Machine-learning estimates for materials that may not exist (not simulated directly).

formula & space group & system & functional & remark & result \\
\hline
Na$_2$UTeO$_7$ & #74 & - & ML-r2SCAN meta-GGA & - & estimated energy band gap 2.1 eV \\
Ga$_5$Te$_6$ & #12 & Te vacancy diffusion, path: the easiest & ML-r2SCAN+rVV10 on a learned potential's paths & - & E$_{mig}$ 1.2 eV \\
K$_2$HfBr$_4$Cl$_2$ & #12 & - & ML-r2SCAN+rVV10 & - & electron effective mass 1.7 mₑ \\
Mg$_2$Si(111) (Fm$\bar{3}$m)/CaCrO$_4$(101) (I4$_1$/amd) heterojunction & - & - & ML-r2SCAN+rVV10 with HSE06 band edges & - & E$_v$(Mg$_2$Si) - E$_v$(CaCrO$_4$) 3.5 eV \\
a-HfSiO$_4$ with a NiTi overlayer & - & - & ML-r2SCAN meta-GGA & a learned potential made the glass & unrelaxed work of adhesion 2.3 J m⁻² \\
UY$_2$K$_3$S$_6$ & #12 & - & ML-r2SCAN+rVV10 & - & electron effective mass 0.6 mₑ \\
LaPtAg & #63 & - & ML-r2SCAN meta-GGA & - & unscreened plasma frequency 3.8 eV \\
amorphous Si$_{15.7}$Al$_{11.6}$Ta$_{10.1}$O$_{40.1}$N$_{22.6}$ & - & - & ML-HSE06 hybrid DFT & a learned potential made the glass & estimated E$_g$ including tail states 3.5 eV \\
Ba$_4$Ce$_2$Al$_2$O$_{11}$ & #6 & - & ML-r2SCAN meta-GGA & - & ΔE$_f$ -3.3 eV/atom \\
wurtzite-derived Mg$_2$PN$_3$ & - & C on the N site (C$_{N}$) & ML-HSE06 hybrid DFT & further charges may be stable & (1-/0) defect level above the top of the valence band 1.5 eV \\
amorphous zinc-arsenic-selenium (10 at.% Zn, 25 at.% As and 65 at.% Se) & - & - & ML-r2SCAN+rVV10 & a learned potential made the glass & elastic modulus 17 GPa \\
CaAs$_2$O$_6$ & #15 & - & ML-r2SCAN meta-GGA & - & effective hole mass 2.9 mₑ \\
Nd$_4$Si$_2$O$_7$Te$_3$ & #141 & neutral Te vacancy (V$_{Te}$), Te-rich & ML-r2SCAN meta-GGA & - & formation energy E$_f$ 3.0 eV \\
MgMoO$_4$ & #60 & at 300 K & ML-r2SCAN meta-GGA & - & lattice thermal conductivity without isotope scattering 4 W/mK \\
MgGeO$_3$ & #14 & neutral Ge vacancy (V$_{Ge}$), Ge-rich & ML-r2SCAN meta-GGA & - & formation energy E$_f$ 9.3 eV \\
Co$_3$Sn$_3$As$_4$ & #15 & - & ML-r2SCAN+rVV10 & - & estimated energy band gap 0.0 eV \\